A fitted model's guesses for real and hypothetical materials (not first-principles results):

ML-r2SCAN with HSE06's shift run on ZrO₂-SiO₂-P₂O₅ glass (43.2 mol% SiO₂ and 8.1 mol% P₂O₅, balance ZrO₂) (remark: a learned potential made the glass; this method failed a lab check) finished: predicted Tauc gap = 5.64 eV
ML-r2SCAN with HSE06's shift run on B₂O₃-HfO₂ glass (49.6 mol% HfO₂, balance B₂O₃) (remark: a learned potential made the glass; this method failed a lab check) finished: predicted Tauc gap = 6.24 eV
ML-r2SCAN with HSE06's shift run on TeO₂-doped Ta₂O₅ glass (5.8 mol% TeO₂) (remark: a learned potential made the glass; this method failed a lab check) finished: predicted Tauc gap = 4.60 eV
ML-r2SCAN with HSE06's shift run on Al₂O₃-SnO₂-Nb₂O₅-WO₃ glass (34.8 mol% Al₂O₃, 16.7 mol% Nb₂O₅ and 9.1 mol% WO₃, balance SnO₂) (remark: a learned potential made the glass; this method failed a lab check) finished: predicted Tauc gap = 4.13 eV
ML-r2SCAN with HSE06's shift run on SiO₂-B₂O₃-ZnO glass (18.5 mol% ZnO and 15.6 mol% B₂O₃, balance SiO₂) (remark: a learned potential made the glass; this method failed a lab check) finished: predicted Tauc gap = 5.66 eV
ML-r2SCAN with HSE06's shift run on Al₀.₅₆Hf₀.₂₉La₀.₁₅O₁.₀₈N₀.₃₈ glass (remark: a learned potential made the glass; this method failed a lab check) finished: predicted Tauc gap = 4.27 eV
ML-r2SCAN with HSE06's shift run on amorphous Ti51La35Sr14 oxide (remark: a learned potential made the glass; this method failed a lab check) finished: predicted Tauc gap = 4.54 eV
ML-r2SCAN with HSE06's shift run on HfO₂-MgO-ZrO₂ glass (37 mol% MgO and 13 mol% ZrO₂, balance HfO₂) (remark: a learned potential made the glass; this method failed a lab check) finished: predicted Tauc gap = 5.50 eV
ML-r2SCAN with HSE06's shift run on amorphous Hf77La14Sc9 oxide (remark: a learned potential made the glass; this method failed a lab check) finished: predicted Tauc gap = 5.50 eV
ML-r2SCAN with HSE06's shift run on amorphous Bi54Ca39K7 oxide (remark: a learned potential made the glass; this method failed a lab check) finished: predicted Tauc gap = 3.10 eV
ML-r2SCAN with HSE06's shift run on Al₂O₃-SiO₂-La₂O₃ glass (38.8 mol% Al₂O₃ and 16.3 mol% La₂O₃, balance SiO₂) (remark: a learned potential made the glass; this method failed a lab check) finished: predicted Tauc gap = 6.44 eV
ML-r2SCAN with HSE06's shift run on Si₀.₅₄Mg₀.₄₆O₁.₂₆N₀.₁₉ glass (remark: a learned potential made the glass; this method failed a lab check) finished: predicted Tauc gap = 5.50 eV
ML-r2SCAN with HSE06's shift run on HfO₂-TiO₂-Nb₂O₅ glass (27.9 mol% TiO₂ and 11.7 mol% Nb₂O₅, balance HfO₂) (remark: a learned potential made the glass; this method failed a lab check) finished: predicted Tauc gap = 4.23 eV
ML-r2SCAN with HSE06's shift run on amorphous As61Ge9Te30 (remark: a learned potential made the glass; this method failed a lab check) finished: predicted Tauc gap = 0.69 eV
ML-r2SCAN with HSE06's shift run on Te₈₆Sb₉As₅ glass (remark: a learned potential made the glass; this method failed a lab check) finished: predicted Tauc gap = 0.48 eV
ML-r2SCAN with HSE06's shift run on Sn₀.₈₇Zr₀.₁₃O₂ glass (remark: a learned potential made the glass; this method failed a lab check) finished: predicted Tauc gap = 2.63 eV
ML-r2SCAN with HSE06's shift run on amorphous Si61Li25Cu14 oxide (remark: a learned potential made the glass; this method failed a lab check) finished: predicted Tauc gap = 4.77 eV
ML-r2SCAN with HSE06's shift run on Si₀.₃₉Nb₀.₃₆Hf₀.₂₅O₁.₀₂N₀.₇₇ glass (remark: a learned potential made the glass; this method failed a lab check) finished: predicted Tauc gap = 3.27 eV
ML-r2SCAN with HSE06's shift run on amorphous S49Y30Ca21 oxynitride with 49% N (remark: a learned potential made the glass; this method failed a lab check) finished: predicted Tauc gap = 4.01 eV
ML-r2SCAN with HSE06's shift run on amorphous Hf84Co16 oxide (remark: a learned potential made the glass; this method failed a lab check) finished: predicted Tauc gap = 4.48 eV
ML-r2SCAN with HSE06's shift run on Ti₀.₃₈Zr₀.₃₄Si₀.₁₉Ge₀.₀₉O₂ glass (remark: a learned potential made the glass; this method failed a lab check) finished: predicted Tauc gap = 4.39 eV
ML-r2SCAN with HSE06's shift run on Te₇₉As₂₁ glass (remark: a learned potential made the glass; this method failed a lab check) finished: predicted Tauc gap = 0.59 eV
ML-r2SCAN with HSE06's shift run on Si₂₇Lu₂₆Se₂₅Sb₂₂ glass (remark: a learned potential made the glass; this method failed a lab check) finished: predicted Tauc gap = 1.41 eV
ML-r2SCAN with HSE06's shift run on Si₀.₇₈Ga₀.₂₂O₀.₉₆N₀.₆₂ glass (remark: a learned potential made the glass; this method failed a lab check) finished: predicted Tauc gap = 4.63 eV
ML-r2SCAN with HSE06's shift run on B₂O₃-Y₂O₃-TiO₂-WO₃ glass (27.6 mol% WO₃, 20 mol% B₂O₃ and 17.9 mol% Y₂O₃, balance TiO₂) (remark: a learned potential made the glass; this method failed a lab check) finished: predicted Tauc gap = 4.27 eV
ML-r2SCAN with HSE06's shift run on ZrO₂-La₂O₃-Al₂O₃-TiO₂ glass (13.4 mol% La₂O₃, 8.5 mol% Al₂O₃ and 7.3 mol% TiO₂, balance ZrO₂) (remark: a learned potential made the glass; this method failed a lab check) finished: predicted Tauc gap = 4.81 eV
ML-r2SCAN with HSE06's shift run on amorphous Zn13Si87 (remark: a learned potential made the glass; this method failed a lab check) finished: predicted Tauc gap = 1.29 eV
ML-r2SCAN with HSE06's shift run on Al₀.₅₅Y₀.₃₅Bi₀.₁O₁.₅ glass (remark: a learned potential made the glass; this method failed a lab check) finished: predicted Tauc gap = 4.51 eV
ML-r2SCAN with HSE06's shift run on Na₂O/BaO-doped SiO₂ glass (13 mol% Na₂O and 4.5 mol% BaO) (remark: a learned potential made the glass; this method failed a lab check) finished: predicted Tauc gap = 6.23 eV
ML-r2SCAN with HSE06's shift run on SiO₂-B₂O₃-CaO glass (21.2 mol% B₂O₃ and 19.4 mol% CaO, balance SiO₂) (remark: a learned potential made the glass; this method failed a lab check) finished: predicted Tauc gap = 7.13 eV
ML-r2SCAN with HSE06's shift run on amorphous Ni62Y31Si7 oxynitride with 29% N (remark: a learned potential made the glass; this method failed a lab check) finished: predicted Tauc gap = 3.29 eV
ML-r2SCAN with HSE06's shift run on Hf₀.₇₄Y₀.₁₈Si₀.₀₈O₀.₇₆N₀.₇₆ glass (remark: a learned potential made the glass; this method failed a lab check) finished: predicted Tauc gap = 3.34 eV